Estimates, from a fitted model

What's the ML-estimated formation enthalpy of BaAlSiO4F? It's -3.56 eV/atom.

The ML-estimated ΔH_f of Mg2Ir takes the value -0.33 eV/at..

TiCuO3? ML-estimated formation enthalpy is -2.29 eV/atom.